Estimates for ideal, clean interfaces

With ML-estimated r2SCAN+rVV10, we obtain for scheelite-type CaZnF$_{4}$(112) covered by orthorhombic YF$_{3}$(101) a work of separation W$_{sep}$ of 0.93 J/m2. Calculations on cubic YH$_{2}$(110) covered by orthorhombic Ru$_{2}$Si(010) with ML-estimated r2SCAN+rVV10 yield a work of separation W$_{sep}$ of 2.37 J/m2. Calculations on cubic K$_{2}$SiF$_{6}$(111) covered by monoclinic CoGe(100) with ML-estimated r2SCAN+rVV10 (remark: this method failed a lab check: work of separation) yield a work of separation W$_{sep}$ of 0.28 J/m2. With ML-estimated r2SCAN+rVV10, we obtain for hexagonal Hf$_{2}$S(0001) covered by cubic PdCu$_{3}$(111) a work of separation W$_{sep}$ of 4.18 J/m2. With ML-estimated r2SCAN+rVV10, we obtain for zircon-type HfSiO$_{4}$(100) covered by rhombohedral CuInO$_{2}$(01$\bar{1}$2) a work of separation W$_{sep}$ of 1.45 J/m2. Calculations on cubic CuBr(110) covered by hexagonal Zr(0001) with ML-estimated r2SCAN+rVV10 (remark: this method failed a lab check: work of separation) yield a work of separation W$_{sep}$ of 2.38 J/m2. Calculations on cubic GaP(110) covered by cubic Y$_{2}$O$_{3}$(110) with ML-estimated r2SCAN+rVV10 yield a work of separation W$_{sep}$ of 1.45 J/m2. With ML-estimated r2SCAN+rVV10, we obtain for Fm-3m Ir(110) on Fm-3m PrH2(110) a work of separation W$_{sep}$ of 4.06 J/m2. Calculations on I4/mmm TiAl3(101) on Fm-3m SrO(100) with ML-estimated r2SCAN+rVV10 (remark: this method failed a lab check: work of separation) yield a work of separation W$_{sep}$ of 1.53 J/m2. Calculations on Cmcm YGe(010) on I4/mcm Ta2B(001) with ML-estimated r2SCAN+rVV10 yield a work of separation W$_{sep}$ of 4.01 J/m2. Calculations on cubic CsCl(110) covered by monoclinic Ni$_{3}$Sn$_{4}$(001) with ML-estimated r2SCAN+rVV10 (remark: this method failed a lab check: work of separation) yield a work of separation W$_{sep}$ of 0.4 J/m2. Calculations on C49 ZrSi$_{2}$(001) covered by cubic LaSb(100) with ML-estimated r2SCAN+rVV10 yield a work of separation W$_{sep}$ of 1.28 J/m2. Calculations on RuAl(110) in contact with NiSi(111) with ML-estimated r2SCAN+rVV10 (remark: this method has passed no lab check, and failed one on pairs that react) yield a work of separation W$_{sep}$ of 4.23 J/m2. Calculations on fcc Cu(110) covered by cubic LuRh$_{2}$(110) with ML-estimated r2SCAN+rVV10 yield a work of separation W$_{sep}$ of 4.19 J/m2. Calculations on P63/mmc Zr(0001) on F-43m NiMnSb(111) with ML-estimated r2SCAN+rVV10 yield a work of separation W$_{sep}$ of 3.36 J/m2. Calculations on Fd-3m PrPt2(110) on P21/c LaTaO4(001) with ML-estimated r2SCAN+rVV10 (remark: this method failed a lab check: work of separation) yield a work of separation W$_{sep}$ of 1.9 J/m2. With ML-estimated r2SCAN+rVV10, we obtain for orthorhombic CaB$_{2}$O$_{4}$(001) covered by cubic CdS(110) a work of separation W$_{sep}$ of 0.45 J/m2. Calculations on trigonal HfS$_{2}$(0001) covered by cuprite Cu$_{2}$O(110) with ML-estimated r2SCAN+rVV10 yield a work of separation W$_{sep}$ of 0.87 J/m2. With ML-estimated r2SCAN+rVV10, we obtain for C2/m SrBi2O4(100) on Fddd Sc2Te3(001) a work of separation W$_{sep}$ of 0.69 J/m2. Calculations on Pnma SrZrO3(001) on Cc BiScO3(010) with ML-estimated r2SCAN+rVV10 yield a work of separation W$_{sep}$ of 2.41 J/m2. Calculations on tetragonal MnPd(001) covered by orthorhombic PdSi(011) with ML-estimated r2SCAN+rVV10 yield a work of separation W$_{sep}$ of 3.33 J/m2. Calculations on Fdd2 Y3Ge5(011) on P4/nmm LaSF(001) with ML-estimated r2SCAN+rVV10 (remark: this method failed a lab check: work of separation) yield a work of separation W$_{sep}$ of 1.04 J/m2. With ML-estimated r2SCAN+rVV10, we obtain for cubic MgPd(100) covered by monoclinic TaSe$_{3}$(10$\bar{2}$) a work of separation W$_{sep}$ of 1.62 J/m2. Calculations on Pnma Ir2Si(001) on P-3m1 Ta2C(01-11) with ML-estimated r2SCAN+rVV10 yield a work of separation W$_{sep}$ of 4.13 J/m2. With ML-estimated r2SCAN+rVV10, we obtain for Pm-3m YPd3(100) on Pm-3m RuAl(110) a work of separation W$_{sep}$ of 3.67 J/m2. With ML-estimated r2SCAN+rVV10, we obtain for cubic V$_{3}$Sb(110) covered by cubic LaH$_{2}$(111) a work of separation W$_{sep}$ of 2.44 J/m2. With ML-estimated r2SCAN+rVV10, we obtain for monoclinic MgWO$_{4}$(110) covered by hexagonal MnSb(10$\bar{1}$0) (remark: this method failed a lab check: work of separation) a work of separation W$_{sep}$ of 0.57 J/m2. With ML-estimated r2SCAN+rVV10, we obtain for hexagonal BeO(10$\bar{1}$0) covered by anti-ThCr2Si2-type Gd$_{2}$BiO$_{2}$(001) (remark: this method failed a lab check: work of separation) a work of separation W$_{sep}$ of 1.56 J/m2. With ML-estimated r2SCAN+rVV10, we obtain for H-phase Ti$_{2}$AlN(0001) covered by orthorhombic CoB(001) a work of separation W$_{sep}$ of 6.4 J/m2. Calculations on C2/c GdNbO4(110) on F-43m TiPtGe(110) with ML-estimated r2SCAN+rVV10 yield a work of separation W$_{sep}$ of 1.87 J/m2. Calculations on orthorhombic ZnGeN$_{2}$(010) covered by cubic K$_{2}$O(111) with ML-estimated r2SCAN+rVV10 yield a work of separation W$_{sep}$ of 0.58 J/m2. Calculations on tetragonal NbP(101) covered by α-Co$_{2}$Si(001) with ML-estimated r2SCAN+rVV10 yield a work of separation W$_{sep}$ of 3.41 J/m2.